{"compound": "c-BN(001)/PtZn interface", "method": "ML-r2SCAN with HSE06 band edges", "remark": "this method failed a lab check", "electron barrier [eV]": 3.39}
{"compound": "CrTeO4", "space_group": "P21/c", "system": "(10-1) surface", "method": "ML-r2SCAN", "surface energy [J/m2]": 0.89}
{"compound": "CuInSiS4", "space_group": "I-4, no. 82", "system": "B incorporated on the Si sublattice", "method": "ML-HSE06", "remark": "further charges may be stable", "transition level above valence band (0/-1) [eV]": 0.59}
{"compound": "Ca3WInAs5", "space_group": "P63mc, no. 186", "method": "ML-r2SCAN", "estimated band gap [eV]": 0.00}
{"compound": "glassy (Al2O3)0.228(HfO2)0.441(La2O3)0.152(TiO2)0.179", "method": "ML-r2SCAN with HSE06's shift", "remark": "a learned potential made the glass; this method failed a lab check", "estimated Tauc gap [eV]": 4.52}
{"compound": "Ce3FeAlS7", "space_group": "P63, no. 173", "system": "O incorporated on the S sublattice", "method": "ML-HSE06", "remark": "further charges may be stable", "transition level above valence band (0/-1) [eV]": 2.16}
{"compound": "monolayer SnS2 on Cu(100)", "method": "ML-r2SCAN+rVV10", "unrelaxed work of separation [J/m²]": 3.89}
{"compound": "ZnSe0.1875Te0.8125/In0.4375Al0.5625Sb interface on a (001) In0.125Al0.875Sb substrate", "method": "ML-HSE06+SOC", "remark": "this method failed a lab check", "hole barrier from the first layer into the second [eV]": -0.53}
{"compound": "Rb5DyO4", "space_group": "Pmmn, no. 59", "method": "ML-HSE06", "remark": "4f levels left out", "estimated band gap [eV]": 2.99}
{"compound": "Cu8Rh7MoO16", "space_group": "P1, no. 1", "method": "ML-r2SCAN", "shear modulus [GPa]": 38.4}
{"compound": "Ga2SiSe(110)", "space_group": "I-42d, no. 122", "method": "an ML model of the study of adsorption in HSE06 (starting from r2SCAN's structures)", "adsorption energy of CO by HSE06 [eV]": -0.34}
{"compound": "glassy (SrO)0.802(Al2O3)0.07(SnO2)0.128", "method": "ML-r2SCAN+rVV10", "remark": "a learned potential made the glass", "formation energy [eV/atom]": -2.91}